Properties predicted by machine learning for known or invented materials (not simulated directly).

When Ia-3 Mg3P2(100) on I-42d CuGaS2(101) is calculated with ML-r2SCAN+rVV10 (remark: this method failed a lab check), the work of separation (WoS) is 1.15 J/m^2.